Estimates for ideal, clean interfaces

Cm ScAl3N4(010) [wurtzite (11-20)] on 4H SiC(11-20) by ML-estimated r2SCAN+rVV10 -> work of separation 4.31 J/m²
TiSi<sub>2</sub>(010) [Fddd]/cubic TiIr<sub>3</sub>(111) interface by ML-estimated r2SCAN+rVV10 -> work of separation 4.57 J/m²
TaN(10-10) [P-6m2]/B2 YAg(110) interface by ML-estimated r2SCAN+rVV10 -> work of separation 2.44 J/m²
Fm-3m ThGe(100) on P63/mmc AuSn(10-10) by ML-estimated r2SCAN+rVV10 -> work of separation 1.57 J/m²